Estimates, from a fitted model

For each compound: ML-estimated zero-frequency dielectric constant; ML-estimated bulk modulus [GPa]; ML-estimated Debye temperature [K]
Cs2Pt2O3 8.7 38.1 159
WPb3O6 47.2 46.6 183
CoCrSO6 8.1 76 445
GdZrNbO6 (Pnma) 30.3 153 470
EuInO3 17.2 167 405
Al2Na10Ba3SO14 10.2 61 390
Ga0.89In0.11N 10.3 185 583
ordered K0.5Na1.5TeBr4 7.9 13.2 138
ZnTe2 21.9 47.3 210
TaPrO4 21.6 156 404
HgC5S2N5 5.4 9.8 152
EuReI6 7.4 13.0 104
K3Rb0.7Na0.3Mo2O8 6.7 29.9 269
Ba2CoGe1.85Si0.15O7 9.2 88 355
BaZrGe0.01Si2.99O9 8.2 111 518
CuHN 7.4 40.8 330
Te2SeO7 13.9 38.3 245
InRh3O6 12.3 220 431
SrIn4S7 17.9 55 247
Ni3TeW2O11 13.6 124 401
EuK3O3 10.4 46.2 279
ZnNbTlO4 18.8 59 266
EuBe2P2 (P-3m1) 14.3 72 446
HfInO6Ta 24.3 198 461
Tb0.15La0.85CoO2.992 23.2 158 445
Cd0.96Zn0.04As2 17.1 45.0 216
Mg2Se3O8 8.5 50 378
LiLuSe2O8 (P2/c, #13) 9.6 85 358
Li6AsO5Br 7.0 59 476
Sr2ZnSi1.95Ge0.05O7 8.3 104 477
SrBrCl 8.2 34.9 213
Na0.144H0.096CuO2 13.3 71 394